ML estimates for real and hypothetical materials:

TiTa2Fe3 (P4/mmm), neutral Ti vacancy, Ti-rich by ML-r2SCAN => ΔE$_{f}$ 2.86 eV
Ti$_{3}$NiSb$_{2}$O (Fd$\bar{3}$m), V$_{\mathrm{Sb}}^{×}$, Sb-rich by ML-r2SCAN => ΔE$_{f}$ 2.18 eV
Mg$_{6}$MnPt$_{5}$ (Immm), V$_{\mathrm{Pt}}^{×}$, Pt-rich by ML-r2SCAN => ΔE$_{f}$ 1.79 eV
Sc$_{4}$CuLa$_{3}$ (Im$\bar{3}$m), V$_{\mathrm{Cu}}^{×}$, Cu-rich by ML-r2SCAN => ΔE$_{f}$ 0.92 eV